Estimates for ideal, clean interfaces

Calculations on cubic RuAl(111) on hexagonal close-packed Os(0001) with surrogate r2SCAN+rVV10 yield an ideal work of separation of 4.8 J/m².

With surrogate r2SCAN+rVV10, we obtain for hexagonal YSi2(10-11) on tetragonal TaO2(100) an ideal work of separation of 1.1 J/m².

With surrogate r2SCAN+rVV10, we obtain for t-HfO2(001) on orthorhombic GdAlO3(100) an ideal work of separation of 2.2 J/m².

With surrogate r2SCAN+rVV10, we obtain for I4/mmm NbPd3(112) on C2/c Ta2O5(100) (remark: this method failed a lab check: work of separation) an ideal work of separation of 1.9 J/m².

Calculations on rhombohedral RbErS2(0001) on tetragonal CuInSe2(110) with surrogate r2SCAN+rVV10 yield an ideal work of separation of 0.2 J/m².

With surrogate r2SCAN+rVV10, we obtain for cubic NaBr(100) on cubic perovskite RbCaF3(100) an ideal work of separation of 0.4 J/m².

With surrogate r2SCAN+rVV10, we obtain for P-31c Ti3O(0001) on Fm-3m SrCl2(111) (remark: this method failed a lab check: work of separation) an ideal work of separation of 1.2 J/m².

With surrogate r2SCAN+rVV10, we obtain for hexagonal Mg(0001) on TiSi2(010) (Fddd) an ideal work of separation of 1.7 J/m².